Learned estimates of DFT results for known or invented materials (not simulated directly)

Te3CS2 (Immm, orthorhombic) by ML-DFT-r2SCAN → volume-normalized absorption cross section of a small nanosphere in water (700–1350 nm) 4.0 μm²/μm³
CaAu2S4 (I41/a, tetragonal) by ML-DFT-r2SCAN → IR intensity of the most intense mode 302 km/mol